A fitted model's guesses

[ML-r²SCAN] NaInAs2O7 (C2/c): bulk modulus B0 = 67 GPa
[ML-r²SCAN+rVV10] CsBeIn2As3 (P42/mmc): bulk modulus B0 = 42.7 GPa
[ML-r²SCAN] Hf14ZrRuO32 (P1): bulk modulus B0 = 216 GPa
[ML-r²SCAN] CaNiZr (P-6m2): bulk modulus B0 = 58 GPa
[ML-r²SCAN] CsIn8As7Te2 (P4/m): bulk modulus B0 = 39.3 GPa
[ML-r²SCAN] Ir4LaAl5 (P4/mmm): bulk modulus B0 = 156 GPa
[ML-r²SCAN] Hg2Ti3O8 (P-1): bulk modulus B0 = 112 GPa
[ML-r²SCAN] P3NbO4(AsO4)4 (P4): bulk modulus B0 = 56 GPa
[ML-r²SCAN] Nb3MnC (Cm): bulk modulus B0 = 168 GPa
[ML-r²SCAN] Hf3NiAu2Al3 (P-62m): bulk modulus B0 = 155 GPa
[ML-r²SCAN] HfInGaP (P63/mmc): bulk modulus B0 = 85 GPa
[ML-r²SCAN] Mn7Al2Cu7Te7O10 (Pn-3m): bulk modulus B0 = 84 GPa
[ML-r²SCAN] CaZr2O5 (Cmcm): bulk modulus B0 = 143 GPa
[ML-r²SCAN] InMg2NbN4 (P3121): bulk modulus B0 = 121 GPa
[ML-r²SCAN] K6Sc4Nb3Ru3O24 (Cc): bulk modulus B0 = 142 GPa
[ML-r²SCAN] Sc2HfCo3 (Pm-3): bulk modulus B0 = 118 GPa